formula & symmetry & theory & result \\
\hline
In7Sr2Si & #53 & ML-r²SCAN & plasma frequency ω_p 4.03 eV \\
Ta3SiO7 & #173 & ML-r²SCAN & plasma frequency ω_p 1.19 eV \\
Zr8ON2 & C2/m & ML-r²SCAN & plasma frequency ω_p 2.44 eV \\
Au4Pt2Nd3 & #12 & ML-r²SCAN & plasma frequency ω_p 3.93 eV \\
Sr2SiSn4Rh4W3 & P-4m2 & ML-r²SCAN & plasma frequency ω_p 2.59 eV \\
Co6Sc5P & #65 & ML-r²SCAN & plasma frequency ω_p 3.10 eV \\
AuLuSi & #186 & ML-r²SCAN & plasma frequency ω_p 1.61 eV \\
Ag15Ga43La4Sr7 & #10 & ML-r²SCAN & plasma frequency ω_p 3.19 eV \\
Pt9Si & #51 & ML-r²SCAN & plasma frequency ω_p 4.82 eV \\
Ag6YSi2 & #123 & ML-r²SCAN & plasma frequency ω_p 5.19 eV \\
OsNbTi4 & #12 & ML-r²SCAN & plasma frequency ω_p 3.60 eV \\
Zn5Cu2Fe & #139 & ML-r²SCAN & plasma frequency ω_p 4.77 eV \\
Sn3PdLaCa & #69 & ML-r²SCAN & plasma frequency ω_p 2.37 eV \\
CrNb2Te4 & C2/m & ML-r²SCAN & plasma frequency ω_p 1.55 eV \\
La5Bi4Se & Immm & ML-r²SCAN+rVV10 & plasma frequency ω_p 2.51 eV \\
Ga2Sr3As4 & #12 & ML-r²SCAN & plasma frequency ω_p 0.59 eV \\
MoNb4Ta2 & #2 & ML-r²SCAN & plasma frequency ω_p 6.67 eV \\
LiTaNb2 & Cmmm & ML-r²SCAN+rVV10 & plasma frequency ω_p 5.43 eV \\
Y5Ge2AsSe2 & #38 & ML-r²SCAN+rVV10 & plasma frequency ω_p 2.28 eV \\
Zn3Ga2Zr3 & #71 & ML-r²SCAN & plasma frequency ω_p 3.28 eV \\
AlAu3La & #107 & ML-r²SCAN & plasma frequency ω_p 4.82 eV \\
La2NPt3As4 & #115 & ML-r²SCAN & plasma frequency ω_p 3.44 eV \\
In48CoSn10BIr2 & #115 & ML-r²SCAN & plasma frequency ω_p 3.34 eV \\
As2ZrB6 & #191 & ML-r²SCAN & r2SCAN plasma frequency 6.09 eV \\
PtBaGe2Si & #107 & ML-r²SCAN & plasma frequency ω_p 4.66 eV \\
CuRhZrY & #216 & ML-r²SCAN & plasma frequency ω_p 4.71 eV \\
Pd4TiGe3 & #139 & ML-r²SCAN & plasma frequency ω_p 3.65 eV \\
Mn2PrCaO5 & #123 & ML-r²SCAN+U & plasma frequency ω_p 2.49 eV \\
Ir3Zn10MnMg15 & #140 & ML-r²SCAN & plasma frequency ω_p 3.27 eV \\
Mo2B3 & #44 & ML-r²SCAN & plasma frequency ω_p 5.90 eV \\
Pd3Zr & Pm-3m & ML-r²SCAN & plasma frequency ω_p 2.55 eV \\
Ga3Ir14Y2 & #160 & ML-r²SCAN & plasma frequency ω_p 2.49 eV \\